compound & symmetry & system & theory & remark & result \\
\hline
SrZrO3 & Pm-3m, cubic & substitutional Fe on the Zr site & an ML model of the study of a defect (r2SCAN, against HSE06's band edges) & further charges may be stable & defect's formation energy in mid-gap, under the growth that favours it 0.23 eV \\
AgZnGaTe3 & Cm, monoclinic & substitutional Sn on the Ga site & ML-HSE06 hybrid DFT & further charges may be stable & transition level above valence band (0/-1) 0.83 eV \\
rhodium (001) on top of silicon carbide (11−20) (4H type) & - & - & ML-r2SCAN+rVV10 with HSE06 band edges & - & electron barrier 1.79 eV \\
TaIn2 & P6222, hexagonal & (11-21)-oriented surface & ML-DFT (PBEsol) & - & surface energy 1.16 J/m2 \\
magnesium sulfide–Si1−xGex (x = 0.5625) heterointerface (substrate: Si0.25Ge0.75(001)) & - & - & ML-HSE06 + spin-orbit coupling & this method failed a lab check & hole barrier from the first layer into the second -2.34 eV \\
silica covered by beryllium & - & - & ML-r2SCAN meta-GGA & a learned potential made the glass & unrelaxed work of separation 1.79 J/m² \\
Ti12Zn5Ga6Bi10 & P4/mbm, tetragonal & - & ML-r2SCAN meta-GGA & - & phonon-limited resistivity at 300 K 115 μΩ cm \\
In0.9375Al0.0625As/Al0.5Ga0.5As0.3125Sb0.6875 on GaSb(001) & - & - & ML-HSE06 + spin-orbit coupling & this method failed a lab check & hole barrier from the first layer into the second -0.32 eV \\
AcLa8Zr3Al2 & P4/nmm, tetragonal & (001)-oriented surface & ML-r2SCAN meta-GGA & - & work function 2.68 eV \\
ZnGaSiAs3 & P21 & (101) surface & ML-r2SCAN meta-GGA & - & ionization energy 5.19 eV \\
tetragonal Ba2OTe (001) covered by cubic manganese selenide (100) & - & - & ML-r2SCAN+rVV10 with HSE06 band edges & - & valence offset (film less substrate) 0.73 eV \\
CsSm(CO3)2 & C2/c, monoclinic & substitutional P on the O site & ML-r2SCAN with HSE06 band edges & further charges may be stable; 4f levels left out & transition level above valence band (0/-1) 3.43 eV \\
TiSnBr6 & R-3, rhombohedral & - & ML-r2SCAN+rVV10 & - & formation energy -1.11 eV/atom \\
Mg2Sc22O33 & P1, triclinic & - & ML-r2SCAN+U & - & hole mass 6.9 m_e \\
β-Ga2O3/β-Al1.5Ga0.5O3 on β-Al0.25In0.25Ga1.5O3(001) & - & - & an ML model of a dielectric-dependent hybrid + spin-orbit coupling & this method failed a lab check & hole barrier from the first layer into the second 0.28 eV \\
Sc6Bi12Te5S10 & I4mm, tetragonal & - & ML-HSE06 hybrid DFT & - & predicted band gap 0.00 eV \\
ZrZnCoNi & Pma2, orthorhombic & - & ML-r2SCAN meta-GGA & - & predicted band gap 0.00 eV \\
KYZr2Te6 & P-31m, trigonal & K-on-Zr antisite, optimal growth conditions for forming the defect & ML-r2SCAN with HSE06 band edges & further charges may be stable & formation energy with Fermi level in mid gap 1.98 eV \\
Ba3Te2O9 & P63/mmc, hexagonal & substitutional Y on the Ba site, optimal growth conditions for forming the defect & ML-r2SCAN with HSE06 band edges & further charges may be stable & formation energy with Fermi level in mid gap 1.80 eV \\
Ag4AuRh3 & I4/mmm, tetragonal & - & ML-r2SCAN meta-GGA & - & formation energy 0.13 eV/atom \\
amorphous Sb63B18Ga13In6 oxide & - & - & ML-r2SCAN with HSE06's shift & a learned potential made the glass; this method failed a lab check & predicted Tauc gap 3.11 eV \\
La2Ti5Al2Ga5AgAu & Pbcm, orthorhombic & - & ML-r2SCAN meta-GGA & - & plasma frequency 1.83 eV \\
Al0.125Ga0.875As/Al0.0625Ga0.9375As on GaAs(001) & - & - & ML-HSE06 + spin-orbit coupling & this method failed a lab check & hole barrier from the first layer into the second -0.04 eV \\
HgxZn1−xS (x = 0.3125)–Si1−xGex (x = 0.53125) heterointerface (substrate: Si0.75Ge0.25(001)) & - & - & ML-HSE06 + spin-orbit coupling & this method failed a lab check & hole barrier from the first layer into the second -1.26 eV \\